Surrogate-model predictions

{"formula": "monoclinic HfO2", "sg": "P21/c", "case": "P on O's site next to Y on Hf's site", "xc": "ML-HSE06", "binding energy with pair and constituents neutral [eV]": 2.59}
{"formula": "La2O3", "case": "0 state of Ta atom at an interstitial site, hexagonal", "xc": "estimated HSE06", "migration barrier [eV]": 1.3}
{"formula": "wurtzite AlN", "sg": "P63mc", "case": "1NN complex of Mn on the Al sublattice with Mn on the Al sublattice", "xc": "surrogate HSE06", "energy gain upon Mn_Al(-1) + Mn_Al(0) → Mn_Al–Mn_Al(-1) [eV]": 0.44}
{"formula": "silicon", "case": "Br_i, q = +3", "xc": "surrogate r2SCAN", "hopping barrier for long-range diffusion [eV]": 1.93}